HgGa4As4Te (P1)
functional: ML-r2SCAN meta-GGA
ε(0): 17

orthorhombic Sr2MnF6 (#64)
functional: ML-r2SCAN meta-GGA
ε(0): 8

monoclinic NiSiO3 (#14)
functional: ML-r2SCAN meta-GGA
ε(0): 8

V3Te3P2W2O25 (P-1)
functional: ML-PBEsol+U
ε(0): 21

trigonal CaZnBe2(BO3)2F2 (#147)
functional: ML-r2SCAN meta-GGA
ε(0): 9

Na3VS4 (Pmn21)
functional: ML-r2SCANh
ε(0): 7

orthorhombic Ag2HgGeS4 (#31)
functional: ML-r2SCAN and r2SCAN+rVV10
ε(0): 12

orthorhombic Li2GeO3 (#36)
functional: ML-PBEsol+U
ε(0): 7

triclinic ordered Bi6W0.5Mo1.5TeO18 (#1)
functional: ML-r2SCAN meta-GGA
ε(0): 45

YTm3Ga3Co9B16O48 (P-1)
functional: ML-r2SCAN meta-GGA
ε(0): 11

BaBi5O7F3 (Cmc21)
functional: ML-r2SCAN meta-GGA
ε(0): 31

NaYV4O10 (Pnma)
functional: ML-r2SCAN+U, with HSE06's ε∞
ε(0): 10

orthorhombic Na4GeAs2S8 (#19)
functional: ML-r2SCAN meta-GGA
ε(0): 9

monoclinic Rb2Ba2MgPaSe6 (#10)
functional: ML-r2SCAN+rVV10 and PBEsol+U
ε(0): 12

FeGaO3 (Pnma)
functional: ML-PBE0
ε(0): 22

tetragonal ordered MgSe0.5S0.5 (#115)
functional: ML-r2SCAN meta-GGA
ε(0): 6.4